Neural-network predictions (not first-principles results).

ML-r2SCAN meta-GGA gives the lanthanum thallium oxide LaTlO3 (Pnma) a static ε_r of 32.7. ML-r2SCAN and r2SCAN+rVV10 predicts that AgBaPS4 (Pnma) has a static ε_r of 10.0. ML-r2SCAN+U, with HSE06's ε∞ gives the gadolinium molybdenum oxide Gd3MoO6 (R-3) a static ε_r of 12.7. ML-r2SCAN and r2SCAN+rVV10 predicts that NaCl-type potassium hydride has a static ε_r of 6.39. ML-r2SCAN+U and HSE06 gives Dy2MnPtO6 (P21/c) a static ε_r of 17.0. ML-HSEsol gives Cs3AsS3 (P-1) a static ε_r of 7.6. ML-r2SCAN meta-GGA gives rubidium iodate (Pmn21) a static ε_r of 7.3. ML-HSE06 hybrid DFT predicts that the gallium molybdenum oxide Ga2MoO6 (Aea2) has a static ε_r of 18.2. ML-r2SCAN+U and HSE06 gives the strontium cobalt manganese oxide Sr9Co2Mn5O21 (C2/c) a static ε_r of 17.4. ML-r2SCAN meta-GGA gives Na9Zn3B10O21(BO3) (R3) a static ε_r of 5.74. ML-r2SCAN meta-GGA predicts that AgSi2CrS4 (P-42m) has a static ε_r of 9.8. ML-r2SCAN meta-GGA gives SrO2 (I4/mmm) a static ε_r of 12.1.